ML-r2SCAN+rVV10 with HSE06 band edges gives the Cl_i defect in Cd1 Cl4 Cs2 (I4/mmm) (at the allowed chemical potentials that minimize its formation energy) (remark: further charges may be stable) a defect formation energy of the 0 charge state for E_F at the valence band edge of 1.5 eV.

ML-r2SCAN with HSE06 band edges predicts that the F_O defect in Al2 Ca1 O4 (I41md) (at the allowed chemical potentials that minimize its formation energy) (remark: further charges may be stable) has a defect formation energy of the 0 charge state for E_F at the valence band edge of 2.2 eV.

ML-r2SCAN+rVV10 with HSE06 band edges predicts that Y on Ga's site in GaN (F-43m) (in the growth that favours it most) (remark: further charges may be stable) has a defect formation energy of the 0 charge state for E_F at the valence band edge of 2.0 eV.

ML-r2SCAN with HSE06 band edges gives the Si_P defect in ordered In0.75Ga0.25As0.25P0.75 (P63mc) (at the allowed chemical potentials that minimize its formation energy) (remark: further charges may be stable) a defect formation energy of the 0 charge state for E_F at the valence band edge of 1.3 eV.

ML-r2SCAN with HSE06 band edges predicts that the O_i defect in O6 Sc1 Y3 (Ia-3) (at the allowed chemical potentials that minimize its formation energy) (remark: further charges may be stable) has a defect formation energy of the 0 charge state for E_F at the valence band edge of 2.1 eV.

ML-r2SCAN+rVV10 with HSE06 band edges gives Cu vacancy in Cu6NbVSe8 (P-42m) (in the growth that favours it most) (remark: further charges may be stable) a defect formation energy of the 0 charge state for E_F at the valence band edge of 0.9 eV.

ML-r2SCAN with HSE06 band edges gives the V_In defect in Cu1 In5 Te8 (C2) (at the allowed chemical potentials that minimize its formation energy) (remark: further charges may be stable) a defect formation energy of the 0 charge state for E_F at the valence band edge of 1.7 eV.

ML-r2SCAN with HSE06 band edges predicts that the F_O defect in Ca2 Hf1 O4 (Pbam) (at the allowed chemical potentials that minimize its formation energy) (remark: further charges may be stable) has a defect formation energy of the 0 charge state for E_F at the valence band edge of 1.3 eV.